| formula | symmetry | functional | result |
|---|---|---|---|
| monoclinic Hf<sub>3</sub>Zr<sub>2</sub>Ni<sub>2</sub> | C2/c | ML-r2SCAN | interband ε2 (1.5 eV) 28.7 |
| monoclinic AuTeF<sub>5</sub> | C2/c | ML-r²SCAN+SOC | valence spin splitting 0.00 meV |